Surrogate-model predictions

crystal  space group  system  functional  remark  result
sphalerite-type CdTe  -  phosphorus–carbon complex (P_{Te}–C_{Te})  ML-predicted HSE  -  binding energy of the complex (neutral pair from neutral constituents, energy cost of separating the pair) 0.35 eV
α-Al2O3  -  niobium–sodium complex (Nb_{Al}–Na_{Al})  estimated HSE  -  binding energy of the complex (neutral pair from neutral constituents, energy cost of separating the pair) 8.26 eV
BN  F-43m  Ta on B's site next to a vacancy of B  surrogate HSE  -  binding energy of the complex (Ta_{B}^2+ + Vac_{B}^2- -> (Ta_{B}–Vac_{B})^0, energy cost of separating the pair) 4.59 eV
2H-WS2  -  cobalt–silver complex (Co_{i}–Ag_{W})  ML-HSE  shallow levels aren't counted  transition level ε(0/−) measured from the VBM 0.43 eV
bixbyite In2O3  Ia-3  As on O's site next to P on O's site  surrogate HSE  -  binding energy of the complex (As_{O}^+ + P_{O}^+ -> (As_{O}–P_{O})^2+, energy cost of separating the pair) 2.12 eV
monoclinic HfO2  -  niobium–potassium complex (Nb_{Hf}–K_{Hf})  estimated HSE  shallow levels aren't counted  transition level ε(+/0) measured from the VBM 0.87 eV
cuprite Cu2O  -  interstitial aluminum (Al_{i}) diffusion, 3+ charge state  ML-r²SCAN  -  migration barrier 0.73 eV
cubic AlAs  -  chromium–phosphorus complex (Cr_{i}–P_{Al})  ML-HSE  shallow levels aren't counted  transition level ε(3+/2+) measured from the VBM 0.13 eV
rutile SnO2  P42/mnm  C on O's site next to Zn on Sn's site  ML-estimated HSE  -  binding energy of the complex (C_{O}^6+ + Zn_{Sn}^- -> (C_{O}–Zn_{Sn})^5+, energy cost of separating the pair) 4.7 eV
Sc2O3  Ia-3  F migration by the interstitial mechanism, bixbyite, charge +1  ML-r²SCAN  -  migration barrier 2.11 eV
rhombohedral LaAlO3  R-3c  B on La's site next to interstitial Na  ML-predicted HSE  -  binding energy of the complex (B_{La}^2+ + Na_{i}^+ -> (B_{La}–Na_{i})^3+, energy cost of separating the pair) 0.55 eV
cubic BAs  F-43m  interstitial K next to interstitial N  surrogate HSE  shallow levels aren't counted  transition level ε(+/0) measured down from the CBM 1.76 eV